Estimated by a model fitted to DFT

Formula  Method  Remark  Work of separation [J/m²]
C49 ZrSi2(001)/orthorhombic Mg2SiO4(100)  estimated r2SCAN+rVV10  this method failed a lab check: work of separation  0.92
cubic ZrC(100)/InSe(0001) (P-6m2)  estimated r2SCAN+rVV10  this method failed a lab check: work of separation  0.53
Os(0001)/N-terminated TaN(10−12) (tungsten carbide structure) stack  estimated r2SCAN+rVV10  this method has passed no lab check, and failed one on pairs that react  3.13
hexagonal close-packed Os(0001)/monoclinic Bi2Se3O10(110)  estimated r2SCAN+rVV10  this method failed a lab check: work of separation  1.3
hexagonal Ta2AlC(0001)/tetragonal RbAlF4(100)  estimated r2SCAN+rVV10  this method failed a lab check: work of separation  0.82
Y(0001) on LiTaO3(10−10) (lithium niobate structure)  estimated r2SCAN+rVV10  this method failed a lab check: a work of adhesion's change between two substrates  2.07
monoclinic Nb6C5(110)/tetragonal CuAl2(110)  estimated r2SCAN+rVV10  -  3.1
cubic ScAl3(110)/rhombohedral KDyS2(10-14)  estimated r2SCAN+rVV10  this method failed a lab check: work of separation  1.03
F-43m HoAuSn(110) on P-4m2 InGaAs2(112) [zincblende (110)]  estimated r2SCAN+rVV10  -  1.46
orthorhombic CaCl2(110)/rhombohedral RbYS2(10-14)  estimated r2SCAN+rVV10  -  0.58
P-31m SrSb2O6(10-12) on I-42m Cu2HgGeS4(001)  estimated r2SCAN+rVV10  -  0.82
cubic LuRh2(100)/orthorhombic Ag2BaSnSe4(001)  estimated r2SCAN+rVV10  this method failed a lab check: work of separation  2.43
cubic LuRh2(100)/cubic PbTe(100)  estimated r2SCAN+rVV10  this method failed a lab check: work of separation  1.96
orthorhombic SrSnO3(010)/tetragonal Sr3Ti2O7(001)  estimated r2SCAN+rVV10  -  2.76
cubic Li2Se(110)/trirutile MgSb2O6(001)  estimated r2SCAN+rVV10  -  1.45
face-centered cubic Ac(100)/tetragonal WO3(001)  estimated r2SCAN+rVV10  this method failed a lab check: work of separation  3.25
P63/mmc Ti3AlC2(0001) on P-3m1 SrZn2P2(10-11)  estimated r2SCAN+rVV10  this method failed a lab check: work of separation  2.21
tetragonal InGaP2(100) [zincblende (110)]/orthorhombic CaSnO3(001)  estimated r2SCAN+rVV10  -  1.35
fluorite-type PtIn2(111)/cubic SiGe(110)  estimated r2SCAN+rVV10  this method failed a lab check: work of separation  1.62
Ni(001)/B-terminated TiB2(0001) (aluminium diboride type) stack  estimated r2SCAN+rVV10  this method has passed no lab check, and failed one on pairs that react  5.67
orthorhombic PbBr2(100)/trirutile-type MgTa2O6(100)  estimated r2SCAN+rVV10  -  0.51
Pbam Ru5Si3(110) on Fm-3m Na2S(111)  estimated r2SCAN+rVV10  this method failed a lab check: work of separation  1.05
Fm-3m Ag(110) on P63/mcm Zr5Al3C(10-10)  estimated r2SCAN+rVV10  -  2.52
Pm-3m Cu3Au(100) on P63/mmc Dy(0001)  estimated r2SCAN+rVV10  -  3.19